Estimated by a model fitted to DFT

crystal; functional; work of separation W_sep [J m⁻²]
NiB(010)/NbO(110); surrogate r2SCAN+rVV10; 1.64